A fitted model's guesses for real and hypothetical materials.

According to ML-r2SCAN, AgZnTiSc in #137 has an estimated VBM–CBM gap of 0.00 eV.
According to ML-r2SCAN, NiZnAl4 in I4/mcm has an estimated VBM–CBM gap of 0.00 eV.
According to ML-r2SCAN+rVV10, Zn$_{3}$SrNaSi in #69 has an estimated VBM–CBM gap of 0.00 eV.
According to ML-r2SCAN, Co$_{3}$Mn$_{6}$Ti$_{4}$O$_{19}$ in #160 has an estimated VBM–CBM gap of 0.27 eV.
According to ML-r2SCAN+rVV10, ordered Cs$_{0.5}$K$_{1.5}$PaTe$_{3}$ in #12 has an estimated VBM–CBM gap of 0.88 eV.
According to ML-r2SCAN, Pt$_{3}$Os$_{4}$ in #166 has an estimated VBM–CBM gap of 0.00 eV.
At the ML-r2SCAN+U level, VAsO3 in Cmcm shows an estimated VBM–CBM gap of 0.95 eV.
At the ML-r2SCAN+rVV10 level, Sn$_{3}$SiO$_{5}$ in #4 shows an estimated VBM–CBM gap of 1.76 eV.
According to ML-r2SCAN, Co2Ni3In in P-3m1 has an estimated VBM–CBM gap of 0.00 eV.
According to ML-r2SCAN, NbAsO$_{4}$ in #52 has an estimated VBM–CBM gap of 3.05 eV.
According to ML-r2SCAN, GdIrCu in Imma has an estimated VBM–CBM gap of 0.00 eV.
According to ML-r2SCAN+U+rVV10, UCs$_{4}$Cl$_{7}$ in #2 has an estimated VBM–CBM gap of 2.16 eV.
According to ML-r2SCAN+rVV10, MoP$_{2}$S$_{2}$ in #194 has an estimated VBM–CBM gap of 0.80 eV.
According to ML-r2SCAN, Rh2ZrSi in Pnma has an estimated VBM–CBM gap of 0.00 eV.
According to ML-r2SCAN, TcSe₂₂O₄₄(SO₄) in C2 has an estimated VBM–CBM gap of 1.62 eV.
At the ML-r2SCAN level, NaYAl2Sb2Pb2O14 in P-1 shows an estimated VBM–CBM gap of 1.73 eV.